Within ML-r2SCAN+rVV10, tetragonal TiAl(110) on a cubic SiGe(110) substrate (remark: this method failed a lab check) is found to have a work of separation per unit area of 2.51 J/m2.
Within ML-r2SCAN+rVV10, tetragonal ZrSiS(001) on a rhombohedral MoB2(10-11) substrate (remark: this method failed a lab check) is found to have a work of separation per unit area of 1.57 J/m2.
Within ML-r2SCAN+rVV10, hexagonal Sc5Ge3(10-10) on a cubic RuSi(110) substrate (remark: this method failed a lab check) is found to have a work of separation per unit area of 3.67 J/m2.
Within ML-r2SCAN+rVV10, cubic LaSn3(100) on a hexagonal AlN(10-10) substrate (remark: this method failed a lab check) is found to have a work of separation per unit area of 1.60 J/m2.
tetragonal Zr3GeO8(001) on a cubic MgIn2S4(100) substrate was studied in ML-r2SCAN+rVV10 (remark: this method failed a lab check), where its work of separation per unit area equals 0.95 J/m2.
orthorhombic La3TaO7(001) on a cubic ZnTe(110) substrate was studied in ML-r2SCAN+rVV10 (remark: this method failed a lab check), where its work of separation per unit area equals 0.73 J/m2.
Fd-3m YRh2(110) on Cmce CoGe2(110) was studied in ML-r2SCAN+rVV10 (remark: this method failed a lab check), where its work of separation per unit area equals 3.68 J/m2.
monoclinic MgGeO3(11-1) on a cubic GaAs(111)B substrate was studied in ML-r2SCAN+rVV10 (remark: this method failed a lab check), where its work of separation per unit area equals 1.00 J/m2.
Fm-3m LiH(100) on P-6m2 WC(10-10), fit 2 was studied in ML-r2SCAN+rVV10 (remark: this method failed a lab check), where its work of separation per unit area equals 0.83 J/m2.
Within ML-r2SCAN+rVV10, orthorhombic NiSi(001) on an orthorhombic MgSiN2(100) substrate (remark: this method failed a lab check) is found to have a work of separation per unit area of 2.59 J/m2.
Within ML-r2SCAN+rVV10, Pm-3m YMg(100) on Fm-3m Cu(110) (remark: this method failed a lab check) is found to have a work of separation per unit area of 2.97 J/m2.
Within ML-r2SCAN+rVV10, tetragonal SrCu2O2(100) on a W(110) [Im-3m] substrate (remark: this method failed a lab check) is found to have a work of separation per unit area of 2.31 J/m2.
Within ML-r2SCAN+rVV10, Fm-3m Ac(100) on Pnma YFeO3(100), fit 2 (remark: this method failed a lab check) is found to have a work of separation per unit area of 2.46 J/m2.
Within ML-r2SCAN+rVV10, hexagonal ScB2(0001) on a cubic MnO(100) substrate (remark: this method failed a lab check) is found to have a work of separation per unit area of 2.72 J/m2.
Within ML-r2SCAN+rVV10, tetragonal MnO2(100) on a SiO2(101) [P41212] substrate (remark: this method failed a lab check) is found to have a work of separation per unit area of 2.17 J/m2.
Within ML-r2SCAN+rVV10, orthorhombic Nb3B4(001) on a monoclinic Ag2ZnSiS4(010) substrate (remark: this method failed a lab check) is found to have a work of separation per unit area of 2.24 J/m2.